Estimates, from a fitted model

Columns: ML-estimated band gap E_g [eV]; ML-estimated highest phonon frequency [cm⁻¹]; ML-estimated average volume per atom [Å³]
Co₀.₉₅Ba₀.₀₅Rh₂O₄ | 1.90, 635, 10.96
BaV₂FeAgO₈ | 1.63, 923, 13.90
SrFeTeF₀.₉₂Cl₀.₀₈ | 1.35, 319, 21.2
K₁₀Zn₄Ge₄Te₁₇ | 1.21, 245, 33.5
Zn₄SiS₄.₂Te₁.₈Co₀.₀₀₅ | 2.88, 494, 22.4
ZrNbN₃ | 1.55, 768, 11.37
YbH₂BrO₂ | 3.74, 2103, 12.51
KNb3(WO6)2 | 1.95, 929, 13.49
Fe₃Rb₅Cu₂Se₉ | 0.84, 292, 28.5
Lu₀.₇₄Pr₀.₂₆VO₄ | 3.52, 905, 13.48
NaBiSeO | 1.09, 453, 20.6
CaZn(CO₃)₂ | 5.97, 1436, 10.60
H₂Pb₀.₇₅Sn₀.₂₅C₂S₂N₂Br₂ | 2.84, 2872, 19.70
BiH3 (R-3) | 2.36, 2449, 16.48
Tb0.2Sm0.8ScO3 | 5.45, 681, 12.73
Li₂CoGeS₄ (Pmn2₁) | 2.16, 447, 19.72